Compound, Method, Remark, Valence offset (film less substrate) [eV]
R-3m YOF(01-12) on P4/nmm WO3(001), ML-r²SCAN+rVV10 with HSE06 band edges, -, 0.83
calcium fluoride (111) [Fm-3m]/rubidium hexachlorotellurate (110) [Fm-3m] heterointerface, ML-r²SCAN+rVV10 with HSE06 band edges, -, -2.81
rubidium bromide (110) [Fm-3m]/LiTa3O8(110) [C2/c] heterointerface, ML-r²SCAN+rVV10 with HSE06 band edges, -, 1.34
Ca3BiN(110) [Pm-3m]/titanium dioxide (101) [I41/amd] heterointerface, ML-r²SCAN+rVV10 with HSE06 band edges, -, 3.69
P312 SrGeTeO6(11-20) on P63/mmc InGaO3(0001), ML-r²SCAN+rVV10 with HSE06 band edges, -, -0.86
R3m GeTe(11-20) on Fm-3m ScN(100), ML-r²SCAN+rVV10 with HSE06 band edges, -, 0.65
magnesium fluoride (110) [P42/mnm]/barium sulfide (100) [Fm-3m] heterointerface, ML-r²SCAN+rVV10 with HSE06 band edges, -, -5.35
boron(01-12) [R-3m]/boron nitride (110) [F-43m] heterointerface, ML-r²SCAN+rVV10 with HSE06 band edges, -, 2.54
I4/mmm SnF4(001) on R-3m Ca2AsI(10-14), ML-r²SCAN+rVV10 with HSE06 band edges, -, -5.38
mercuric fluoride (111) [Fm-3m]/SrAgP(0001) [P63/mmc] heterointerface, ML-r²SCAN+rVV10 with HSE06 band edges, -, -2.79
"zinc gallate (110) [Fd-3m]/germanium(110) [Fd-3m] heterointerface, fit 3", ML-r²SCAN+rVV10 with HSE06 band edges, -, -3.67
aluminum phosphate (10-10) [P3121]/copper indium sulfide (110) [I-42d] heterointerface, ML-r²SCAN+rVV10 with HSE06 band edges, -, -5.02
P42/mnm TiO2(110) on I-42d CuInSe2(110), ML-r²SCAN+rVV10 with HSE06 band edges, -, -2.51
SrTiN2(001) [P4/nmm]/copper germanium selenide (010) [Cc] heterointerface, ML-r²SCAN+rVV10 with HSE06 band edges, -, -0.29
R-3m RbDyO2(0001) on P4/nmm PrSF(001), ML-r²SCAN+rVV10 with HSE06 band edges, 4f levels left out, 1.79
MgSe2(110) [Pa-3]/HZO(001) [P21] [ferroelectric hafnia (100)] heterointerface, ML-r²SCAN+rVV10 with HSE06 band edges, -, 2.86
barium zirconate (110) [Pm-3m]/barium calcium tungstate (001) [I4/m] heterointerface, ML-r²SCAN+rVV10 with HSE06 band edges, -, 0.06
strontium germanate (10-1) [C2/c]/tin monoxide (001) [P4/nmm] heterointerface, ML-r²SCAN+rVV10 with HSE06 band edges, -, -4.14
scandium phosphate (100) [I41/amd]/silica(100) [I-42d] heterointerface, ML-r²SCAN+rVV10 with HSE06 band edges, -, 0.37
tin disulfide (0001) [P-3m1]/cesium dichloroiodide (11-20) [R-3m] heterointerface, ML-r²SCAN+rVV10 with HSE06 band edges, -, -0.82
"calcium stannate (0001) [R-3]/AlInP2(112) [P-4m2] [zincblende (110)] heterointerface, fit 4", ML-r²SCAN+rVV10 with HSE06 band edges, -, -0.74
Cs2HgO2(001) [I4/mmm]/Y3TaO7(100) [C2221] heterointerface, ML-r²SCAN+rVV10 with HSE06 band edges, -, 0.06
zinc selenide (110) [F-43m]/tin(IV) fluoride (001) [I4/mmm] heterointerface, ML-r²SCAN+rVV10 with HSE06 band edges, -, 5.20
C2/c Nb2O5(100) on P21/c La2Si2O7(011), ML-r²SCAN+rVV10 with HSE06 band edges, -, -0.84